Al0.625In0.375As/AlSb0.9375As0.0625 heterojunction, coherently strained to (001)-oriented InP
functional: ML-HSE06 + SOC
remark: this method failed a lab check
hole barrier from the first layer into the second: -0.72 eV

HfVBr6 (space group P-31c)
functional: ML-r²SCAN+U+rVV10
mean electron mass: 5.1 electron masses

Sr2SnS4 (space group Ama2), (100) surface, from the bulk band edges
functional: ML-r²SCAN+rVV10
ionization potential: 5.23 eV

P3S4 (space group R-3m)
functional: ML-r²SCAN+D4
bulk modulus: 21.8 GPa

ZnCa2P2 (space group Cmc21)
functional: ML-GW (G₀W₀@r²SCAN)
estimated band gap: 1.94 eV

Te20.6Ba8.4Zn6.1Ge3.1O61.8 glass
functional: ML-r²SCAN+rVV10
remark: a learned potential made the glass
density: 5.35 g/cm³

amorphous Si55Mg37Ta8 oxide
functional: ML-r²SCAN
remark: a learned potential made the glass
formation energy: -2.92 eV/atom

aluminum nitride (10-10)/HfMo2 interface
functional: ML-r²SCAN with HSE06 band edges
remark: this method failed a lab check
electron barrier: 2.60 eV

Co5Ta2Sb2O15 (space group Cm), 300 K
functional: ML-r²SCAN
isotopically pure lattice thermal conductivity: 5.3 W/(m K)

WCuBa2O6 (space group P63/m)
functional: ML-r²SCAN+U
estimated band gap: 1.87 eV

K2AgInF6 (space group R-3)
functional: ML-r²SCAN
hole mass: 3.5 m_e

P4/mmm FePd(001) on F-43m LiAlGe(110)
functional: ML-r²SCAN+rVV10
remark: this method failed a lab check
work of separation: 2.79 J/m²

Cs2Ga2O10P2 (space group Ima2)
functional: ML-r²SCAN+U
shear modulus: 22.9 GPa

Rb2Hf8Ga2Te5S16 (space group R3m), (11-20) surface
functional: ML-r²SCAN+rVV10
work function: 4.89 eV

Zn3Co8Hf (space group P3m1), (11-20)-oriented surface
functional: ML-r²SCAN
work function: 4.35 eV

amorphous Ge0.06Te0.74Se0.2
functional: ML-r²SCAN+rVV10
remark: a learned potential made the glass
density: 5.42 g/cm³

NiSn7Ge8O16 (space group P-4m2), interstitial C
functional: an ML model of the study of a defect (r²SCAN+rVV10, against HSE06's band edges)
remark: further charges may be stable
defect's formation energy in mid-gap, under the growth that favours it: 3.49 eV

Ba3BiAs (space group Cmcm)
functional: ML-r²SCAN
hole mass: 0.84 m_e

amorphous SiO2/HfO2 with an oxide layer of 75% Sm and 25% Lu
functional: ML-r²SCAN
remark: a learned potential made the glass; this method failed a lab check; the HfO2 is largely crystalline
threshold shift: -0.431 V

MgIn2Se4 (space group Imma), (010) surface
functional: ML-r²SCAN+rVV10
ionization potential: 5.90 eV

amorphous Cr0.44Fe0.38B0.18
functional: ML-r²SCAN
remark: a learned potential made the glass
formation energy: 0.21 eV/atom

BaSrMnO3 (space group Pnma)
functional: ML-HSE
electronic permittivity: 3.90

NiCaGe2 (space group P63/mmc), neutral Ni vacancy (V_Ni), μ_Ni at the Ni-rich limit
functional: ML-r²SCAN
defect formation energy: 1.22 eV

film of sodium (110) on rutile-type germanium dioxide (100)
functional: ML-r²SCAN+rVV10
remark: this method failed a lab check
work of separation: 1.42 J/m²